Values estimated by a neural network for possibly hypothetical materials (not calculations):

formula  space group  system  functional  result
Mg2CdO3  Cc  at 300 K  ML-r2SCAN  isotopically pure lattice thermal conductivity 16 W/(m K)
CsBiNb2O7  P4/mmm  -  ML-r2SCAN  mean lattice thermal conductivity with one isotope of each element at 300 K by the Boltzmann equation in r2SCAN 2.5 W/(m K)
Ba2Zn3Se5  P21/m  -  ML-r2SCAN  mean lattice thermal conductivity with one isotope of each element at 300 K by the Boltzmann equation in r2SCAN 0.8 W/(m K)
Eu2O3  P-3m1  at 300 K  ML-r2SCAN  isotopically pure lattice thermal conductivity 6 W/(m K)
BeSi2S  R3m  -  ML-r²SCAN+rVV10  mean lattice thermal conductivity with one isotope of each element at 300 K by the Boltzmann equation in r2SCAN 69 W/(m K)
LiCuZnGeS4  I-4  temperature: 300  ML-r²SCAN+rVV10  mean lattice thermal conductivity with one isotope of each element at 300 K by the Boltzmann equation in r2SCAN 9 W/(m K)
ordered InSb0.5P0.5  I-42d  T/K = 300  ML-r²SCAN+rVV10  isotopically pure lattice thermal conductivity 14 W/(m K)
Tl3MgHg2F9  P-1  T/K = 300  ML-r2SCAN  isotopically pure lattice thermal conductivity 0.6 W/(m K)
AgAlTeS  Cc  at 300 K  ML-r²SCAN+rVV10  isotopically pure lattice thermal conductivity 1.0 W/(m K)
Y9Ga5S21  R3  -  ML-r2SCAN  mean lattice thermal conductivity with one isotope of each element at 300 K by the Boltzmann equation in r2SCAN 0.7 W/(m K)
BaTiTeO6  P312  -  ML-r2SCAN  mean lattice thermal conductivity with one isotope of each element at 300 K by the Boltzmann equation in r2SCAN 5 W/(m K)
LiMgAs  F-43m  -  ML-r2SCAN  mean lattice thermal conductivity with one isotope of each element at 300 K by the Boltzmann equation in r2SCAN 12 W/(m K)
BaCdS2  Pmmn  T/K = 300  ML-r²SCAN+rVV10  isotopically pure lattice thermal conductivity 1.8 W/(m K)
PbSn2S5  Pnma  -  ML-r2SCAN  mean lattice thermal conductivity with one isotope of each element at 300 K by the Boltzmann equation in r2SCAN 1.1 W/(m K)
LiTaSe2  R3m  temperature: 300  ML-r²SCAN+rVV10  mean lattice thermal conductivity with one isotope of each element at 300 K by the Boltzmann equation in r2SCAN 9 W/(m K)
BaZr(AsO4)2  P-1  temperature: 300  ML-r2SCAN  mean lattice thermal conductivity with one isotope of each element at 300 K by the Boltzmann equation in r2SCAN 1.5 W/(m K)